Rough figures, taken from calculations and perturbed at random

approximate HSE06 gives a vacancy of Zn next to a vacancy of Zn in crystalline InGaZnO4, with Ga and Zn ordered in rows (remark: v_Zn–v_Zn(0) can rearrange into a lower defect; v_Zn–v_Zn can rearrange into a lower defect; the host may rearrange around v_Zn(+1); a lower state of v_Zn(+1) may be missing) a binding energy evaluated at the valence band's top of -0.05 eV. approximate HSE06 predicts that Ti at a site normally held by Hf paired with Y at a site normally held by Zr at nearest-neighbour distance in HfZrO4 (Pc) (an ordered alloy) has a complex binding energy, Ti_Hf(0) + Y_Zr(0) → Ti_Hf–Y_Zr(0) of 0.36 eV. approximate HSE06 gives the V_Si defect with the Si vacancy as its nearest neighbour in 4H-SiC (remark: v_Si–v_Si(0) can rearrange into a lower defect; v_Si can rearrange into a lower defect) a binding energy (positive if they attract) (between neutral defects) of 0.92 eV. approximate HSE06 predicts that the Mg-on-Ga substitution and the Ca-on-Ga substitution on neighbouring sites in wurtzite GaN (P63mc) has an energy released by the reaction Ca_Ga(-1) + Mg_Ga(-1) → Ca_Ga–Mg_Ga(-2) of -0.34 eV. approximate HSE06 gives the Mg_Al-Si_Al pair in theta-Al2O3 a binding energy when E_F lies at the valence band's top of 0.24 eV. approximate HSE06 gives La on Zr's site next to N on O's site in zircon (ZrSiO4) a pair binding energy (La_Zr(-1) + N_O(-1) → La_Zr–N_O(-2)) of -0.83 eV. approximate HSE06 predicts that the F_O-K_Sn pair in alpha-SnO (P4/nmm) has a binding energy associated with F_O(+1) + K_Sn(-1) → F_O–K_Sn(0) of 0.61 eV. approximate HSE06 gives Nb on Zr's site next to Y on Zr's site in baddeleyite (ZrO2) (remark: the host may rearrange around Y_Zr(+1)) a binding energy (positive if they attract) (Fermi level at the host's own trapped hole's level) of -0.36 eV. approximate HSE06 gives the 1NN complex of the Ta-on-Hf substitution with In occupying one Hf site in monoclinic HfO2 (P21/c) a binding energy of the neutral pair of 4.71 eV. approximate HSE06 predicts that a F atom at an interstitial site beside O substituting for F in cubic CaF2 (remark: O_F–F_i(+1) has rearranged away from the named sites; the host may rearrange around O_F(+1)) has a binding energy of the pair in charge state +1 of 1.19 eV. approximate HSE06 predicts that Al in place of one Si atom paired with Te substituting for Si in silicon has a binding energy (positive if they attract) (Al_Si(-1) + Te_Si(+1) → Al_Si–Te_Si(0)) of 0.99 eV. approximate HSE06 predicts that Al replacing a Ge atom paired with Ga at a Ge site in rutile GeO2 (P42/mnm) has a binding energy of the complex formed via Al_Ge(-1) + Ga_Ge(-1) → Al_Ge–Ga_Ge(-2) of -0.21 eV. approximate HSE06 gives a F atom occupying an O site next to a H atom at an interstitial site in tetragonal SrTiO3 (remark: sensitive to the host's soft mode; the perfect host can distort, which the reference lacks) a binding energy for all-neutral constituents of 0.59 eV. approximate HSE06 gives a complex of O at an interstitial site and a single H interstitial at nearest-neighbour separation in zinc-blende SiGe (F-43m) (an ordered alloy) a neutral complex dissociation energy of -0.1 eV. approximate HSE06 gives the O interstitial directly beside a single C atom replacing Si in beta-Si3N4 (P63/m) (remark: C_Si–O_i(+2) can rearrange into a lower defect; C_Si–O_i can rearrange into a lower defect; the host may rearrange around C_Si–O_i(+2)) a binding energy (positive if they attract) (C_Si(+1) + O_i(+1) → C_Si–O_i(+2)) of 1.4 eV. approximate HSE06 predicts that P on S's site next to P on S's site in bulk 2H-MoS2 (remark: P_S–P_S(-2) has its parts in two layers) has a binding energy of the pair in charge state -2 of 0.08 eV. approximate HSE06 predicts that a nearest-neighbor pair of a hydrogen interstitial and carbon substituting for oxygen in β-Ga2O3 (C2/m) (remark: C_O–H_i(+5) may not be converged; the host may rearrange around C_O–H_i(+5)) has an energy released by the reaction C_O(+4) + H_i(+1) → C_O–H_i(+5) of -1.57 eV. approximate HSE06 gives a complex of a vacancy on the Ge site and interstitial F in Ge-I a binding energy (positive if they attract) (v_Ge(-2) + F_i(-1) → v_Ge–F_i(-3)) of 1.07 eV. approximate HSE06 predicts that the Sb_Sn substitutional defect directly beside substitutional Zn on the Sn site in rutile SnO2 has a stabilization energy of the pair in Sb_Sn(+1) + Zn_Sn(0) → Sb_Sn–Zn_Sn(+1) of 0.36 eV. approximate HSE06 predicts that S on the O sublattice with the Li_i defect as its nearest neighbour in wurtzite ZnO has an energy lowering upon pairing, S_O(0) + Li_i(+1) → S_O–Li_i(+1) of 0.23 eV. approximate HSE06 predicts that a carbon atom occupying an oxygen site paired with nitrogen in place of one oxygen atom in bixbyite In2O3 has a binding energy of the neutral pair of 3.72 eV. approximate HSE06 predicts that a complex of Zr substituting for Y and an O interstitial in cubic Y2O3 has a binding energy (positive if they attract) (Zr_Y(0) + O_i(-2) → Zr_Y–O_i(-2)) of -0.15 eV. approximate HSE06 gives the nearest-neighbour configuration of one H atom in an interstitial position and a single N vacancy in wurtzite AlN a binding energy (positive if they attract) (between neutral defects) of 3.19 eV. approximate HSE06 predicts that one P atom in place of a host Si atom and the Si vacancy side by side in HfSiO4 (I41/amd) (remark: P_Si–v_Si(-5) has rearranged away from the named sites; P_Si–v_Si(-5) may not be converged; P_Si–v_Si can rearrange into a lower defect; some electrons of P_Si(-5) may be the host's own; P_Si(-5) may not be converged; v_Si(-4) may not be converged; v_Si can rearrange into a lower defect) has a binding energy (positive if they attract) (Fermi level at the conduction band's bottom) of -2.73 eV. approximate HSE06 gives substitutional C on the S sublattice paired with Ta on the W site in 2H-WS2 (P63/mmc) a neutral complex dissociation energy of 0.06 eV. approximate HSE06 gives substitutional F on the O sublattice paired with the La vacancy in rhombohedral LaAlO3 (R-3c) a binding energy (attraction positive) for F_O(+1) + v_La(-1) → F_O–v_La(0) of 0.45 eV. approximate HSE06 predicts that a copper vacancy beside the copper vacancy in Cu2O (Pn-3m) has a complex binding energy for total charge -2 of -0.04 eV. approximate HSE06 gives O on N's site next to O on N's site in sinoite (Si2N2O) (remark: the host may rearrange around O_N–O_N(0)) a reaction energy gain for O_N(-1) + O_N(+1) → O_N–O_N(0) of 2.38 eV.